Estimates only: a machine-learned model predicted what each named method would give, and no value below is a calculation or measurement. Some random noise has been added.

The estimated r2SCAN number for the segregation energy per dopant atom of the TiC (rock salt)/Si(111) heterointerface hosting Na at an interstitial site (remark: an idealized interface) is -1.38 eV.
The estimated r2SCAN functional places the best-site segregation energy (interface minus semiconductor interior) for interstitial Cr at the plane of contact between Ni2In3 and Si(001) (remark: an idealized interface) at -1.74 eV.
Property: interface segregation energy (lowest-energy interface site minus semiconductor bulk site); system: an extra W atom between lattice sites where Sc5Si3 meets Ge(001) (remark: an idealized interface); estimated r2SCAN value: about -3.66 eV.
Estimated r2SCAN puts the segregation energy per atom (most stable interface position minus a position inside the semiconductor) for interstitial Co placed at the Zr3Si2 (U3Si2 type)-on-Ge(110) interface (remark: an idealized interface) at -2.5 eV.
Property: dopant segregation energy (positive if the dopant prefers the semiconductor interior to every interface site); system: Sb substituting for Si at the interface of Yb on SiGe(110) (remark: an idealized interface); estimated r2SCAN value: -1.7 eV.
The estimated r2SCAN number for the interface segregation energy (lowest-energy interface site minus semiconductor bulk site) of Se on a host lattice site at the junction of Na and Ge(111) (remark: an idealized interface) is -2.6 eV.
Density functional theory with estimated r2SCAN puts the solute segregation energy (energy with the dopant at its preferred interface site less that with it in the semiconductor) for a single Mn interstitial at the boundary between Si(111) and a film of HfRh (remark: an idealized interface) at -2.63 eV.
This section concerns one Nb atom in an interstitial position sitting between the La2Ni3 (relaxed from COD 1540869) film and the Si(001) surface (remark: an idealized interface), whose solute segregation energy (energy with the dopant at its preferred interface site less that with it in the semiconductor) in estimated r2SCAN is -1.6 eV.
Property: segregation energy (final minus initial energy as the dopant leaves the semiconductor interior for the best interface site); system: an extra Ti atom between lattice sites in the interfacial region of Li (bcc)/Si(001) (remark: an idealized interface); estimated r2SCAN value: -0.4 eV.
In the estimated r2SCAN description of one Mg atom in place of a host Si atom at the boundary between Si(001) and a film of amorphous Ta0.6Si0.4O2.3 (remark: an idealized interface; a learned potential made the glass), the interface segregation energy (lowest-energy interface site minus semiconductor bulk site) is -1.4 eV.
Estimated r2SCAN segregation energy (negative when the best interface site is more stable than a site inside the semiconductor) for an interface between YPt2 (relaxed from COD 2310882) and Si(110) containing Sn on the Si sublattice (remark: an idealized interface): about -0.2 eV.
Entry for the vanadium interstitial at the junction of V5Si3 and Ge(001) (remark: an idealized interface): estimated r2SCAN segregation energy (minimum dopant energy over interface sites minus its energy within the semiconductor) = -3.4 eV.
When an extra Sc atom between lattice sites in the interfacial region of Tl/Ge(110) (remark: an idealized interface) is treated with estimated r2SCAN, the interface segregation energy is -2.2 eV.
In the case of an interface between Ta2Ni (relaxed from COD 1524530) and Si(001) containing the Mn_i defect (remark: an idealized interface), the segregation energy (final minus initial energy as the dopant leaves the semiconductor interior for the best interface site) from estimated r2SCAN is -3.5 eV.
Q: What is the estimated r2SCAN interfacial dopant segregation energy for the Li interstitial at the plane of contact between amorphous Dy2O3 and SiGe(001) (remark: an idealized interface; a learned potential made the glass)? A: -1.44 eV.
Applied to the S interstitial where ZrSi2 meets Ge(001) (remark: an idealized interface), estimated r2SCAN gives the best-site segregation energy (interface minus semiconductor interior) as -4.0 eV.
The estimated r2SCAN number for the minimum segregation energy (interface minus semiconductor interior, at the most favourable site) of the Ta interstitial at the interface of YGe (CrB type) on Si(111) (remark: an idealized interface) is about -1.2 eV.
